Estimates for ideal, clean interfaces

hexagonal Zn(0001)/B2 HoRh(111) junction by estimated r2SCAN+rVV10 -> work of separation 2.77 J/m²
orthorhombic Pd₃Te₂(110)/hexagonal Ni₃N(112̄1) junction by estimated r2SCAN+rVV10 -> work of separation 2.44 J/m²
cementite-type Cr₃C(001)/tetragonal HfO₂(101) junction by estimated r2SCAN+rVV10 (remark: this method failed a lab check: work of separation) -> work of separation 2.59 J/m²
orthorhombic PdGe(111)/1T-PdTe₂(0001) junction by estimated r2SCAN+rVV10 -> work of separation 1.32 J/m²
monoclinic TaSb₂(101̄)/tetragonal Mo₅Ge₃(100) junction by estimated r2SCAN+rVV10 -> work of separation 1.98 J/m²
P-AuBr(001)/cubic RbGeI₃(100) junction by estimated r2SCAN+rVV10 -> work of separation 0.15 J/m²
P4/nmm InBi(001) on P63/mmc VP(10-10) by estimated r2SCAN+rVV10 -> work of separation 0.88 J/m²
CsCl-type HoHg(100)/orthorhombic V₆Si₅(010) junction by estimated r2SCAN+rVV10 -> work of separation 3.36 J/m²
cubic GaP(110)/tetragonal AlInP₂(112) [zincblende (110)] junction by estimated r2SCAN+rVV10 -> work of separation 2 J/m²
cubic CoSi(110)/tetragonal Nb₅Si₃(110) junction by estimated r2SCAN+rVV10 -> work of separation 3.66 J/m²
tetragonal TiAlN₂(001) [rock salt (100)]/cubic InSb(100) junction by estimated r2SCAN+rVV10 (remark: this method failed a lab check: work of separation) -> work of separation 1.17 J/m²
P6/mmm YSi2(10-10) on R-3m NaHoS2(0001) by estimated r2SCAN+rVV10 (remark: this method failed a lab check: work of separation) -> work of separation 0.32 J/m²